Machine-learning estimates, not calculations

formula & functional & remark & W_sep [J m-2] \\
\hline
cubic LaCd(110) on an orthorhombic ScSi(010) substrate & ML-r2SCAN+rVV10 & - & 1.7 \\
rock-salt PaAs(100) on a cubic VN(100) substrate & ML-r2SCAN+rVV10 & - & 1.8 \\
monoclinic TaAs₂(201̄) on an orthorhombic Ba₂ZnAs₂(010) substrate & ML-r2SCAN+rVV10 & this method failed a lab check: work of separation & 0.9 \\
I4/mmm In(001) on P21 HfZrO4(001) [ferroelectric hafnia (100)] & ML-r2SCAN+rVV10 & this method failed a lab check: work of separation & 0.5 \\
L12 VIr₃(100) on an orthorhombic Ru₂Si(001) substrate & ML-r2SCAN+rVV10 & - & 5.4 \\
cubic LaPd₃(111) on a cubic AuZn(100) substrate & ML-r2SCAN+rVV10 & - & 2.7 \\
F-43m BeS(110) on F-43m AlP(110) & ML-r2SCAN+rVV10 & - & 0.2 \\
fcc Pd(110) on a CsCl-type TbZn(110) substrate & ML-r2SCAN+rVV10 & - & 4.2 \\